These calculated values have been blurred a little, so none is exact

compound, symmetry, system, functional, remark, result
sapphire (Al2O3), -, Cl_O-Cl_O pair, approximate HSE06, -, binding energy for E_F pinned at the valence band's top -0.03 eV
diamond cubic Si, Fd-3m, complex of Zn on the Si site and Zn at a Si site, approximate HSE06, -, "-1/-2 level, VBM-referenced 0.66 eV"
wurtzite GaN, -, Be on Ga's site next to interstitial H, approximate HSE06, -, binding energy with the Fermi level at the conduction band's bottom 1.21 eV
2H-WS2, P63/mmc, nearest-neighbour pair of a single S vacancy and a single Cl atom replacing S, approximate HSE06, -, binding energy associated with Cl_S(0) + v_S(-1) → Cl_S–v_S(-1) 0.66 eV
"Hf0.5Zr0.5O2 in hafnia's polar orthorhombic form, with Hf and Zr in alternate (001) planes", -, substitutional Ti on the Hf site next to Al substituting for Zr, approximate HSE06, -, depth of the -1/-2 level below the CBM 1.46 eV
C, Fd-3m, nearest-neighbor pair of a H atom at an interstitial site and S on the C site, approximate HSE06, -, location of ε(0/-1) above the valence band edge 5.35 eV
zinc-blende AlAs, F-43m, Be on Al's site next to a vacancy of Al, approximate HSE06, Be_Al–v_Al can rearrange into a lower defect, (-3/-4) level measured from the valence band maximum 2.2 eV
monoclinic ZrO2, P21/c, Sr_Zr substitutional defect in the first coordination shell of interstitial H, approximate HSE06, the host may rearrange around Sr_Zr–H_i(+2); a lower state of Sr_Zr–H_i(+2) may be missing; the host may rearrange around Sr_Zr(0), energy released by the reaction Sr_Zr(0) + H_i(+1) + h⁺ → Sr_Zr–H_i(+2) 0.38 eV
rutile SnO2, -, complex of substitutional F on the O sublattice and N in place of one O atom, approximate HSE06, -, binding energy with pair and constituents neutral 1.16 eV
cubic BN, -, V_N-H_i pair, approximate HSE06, v_N–H_i can rearrange into a lower defect, transition level above valence band (+1/0) 3.88 eV
cubic BAs, F-43m, As_B-C_As pair, approximate HSE06, As_B–C_As(+1) can rearrange into a lower defect; As_B–C_As can rearrange into a lower defect, association energy for As_B(+2) + C_As(-1) → As_B–C_As(+1) 1.48 eV
2H-MoS2, P63/mmc, O on S's site next to a vacancy of Mo, approximate HSE06, -, binding energy (positive if they attract) (Fermi level at the valence band's top) 0.47 eV
polar orthorhombic HfO2, Pca21, F on O's site next to La on Hf's site, approximate HSE06, -, binding energy (positive if they attract) (F_O(+1) + La_Hf(-1) → F_O–La_Hf(0)) 0.41 eV
bixbyite Y2O3, -, Hf at a site normally held by Y adjacent to a single F atom replacing O, approximate HSE06, -, energy of the +2/0 transition above the valence band top 4.75 eV
LiTaO3, -, "C(i) [-2], rhombohedral", approximate r2SCAN, "The lowest form's or the saddle's largest moves, in the smaller cell and then in HSE06, add up to over 0.8 Å, so HSE06's value is less sure", diffusion barrier (in all three dimensions) 1.07 eV
wurtzite AlN, -, nearest-neighbour pair of substitutional Be on the Al site and substitutional Li on the Al site, approximate HSE06, -, thermodynamic charge transition level (+1/0) from the valence band 0.05 eV
Ga2O3, C2/m, "Ca interstitial in charge state +2, β-phase", approximate r2SCAN, -, migration energy (along [0 1 0]) 0.35 eV
low quartz (SiO2), -, Na atom at an interstitial site beside Ge on the Si site, approximate HSE06, the host may rearrange around Ge_Si–Na_i(-1); the host may rearrange around Na_i(-1), binding energy for Ge_Si(0) + Na_i(-1) → Ge_Si–Na_i(-1) 2.94 eV
Ge, Fd-3m, "interstitially diffusing As carrying total charge +1, diamond-cubic", approximate HSE06, -, hopping barrier for long-range diffusion (in all three dimensions) 0.25 eV
InP, -, "La_In–V_In complex, q = -3, zinc-blende", approximate HSE06, The r2SCAN search in 216 sites also met a path whose top is at only about 1.9 eV, migration enthalpy (in all three dimensions) 1.75 eV
β-SiC, -, vacant Si site beside a vacancy on the C site, approximate HSE06, v_Si can rearrange into a lower defect, binding energy for v_C(0) + v_Si(-1) → v_C–v_Si(-1) 3.57 eV
MgO, Fm-3m, "Pd interstitial in the +2 charge state, rock-salt", approximate r2SCAN, -, hopping barrier for long-range diffusion (in all three dimensions) 1.48 eV
fluorite CaF2, -, "extra, interstitial fluorine atom paired with a hydrogen interstitial", approximate HSE06, -, 0/-2 level relative to the VBM 7.05 eV
"hafnon, HfSiO4", -, Al on Si's site, approximate HSE06, -, 0/-1 ionization level above the VBM 0.87 eV